Estimated by a model fitted to DFT

film of CaTiO3(010) on Y3TaO7(010) | ML-estimated r2SCAN+rVV10 | work of separation W_sep: 1.37 J/m2
film of Hf3Ge2(110) on cubic C(100) | ML-estimated r2SCAN+rVV10 (remark: this method failed a lab check: work of separation) | work of separation W_sep: 5.88 J/m2
film of Ba2ZnN2(101) on MgS(100) | ML-estimated r2SCAN+rVV10 | work of separation W_sep: 0.36 J/m2
I4/mcm Zr2Si(101) on I-42d AgAlS2(110) | ML-estimated r2SCAN+rVV10 (remark: this method failed a lab check: work of separation) | work of separation W_sep: 1.9 J/m2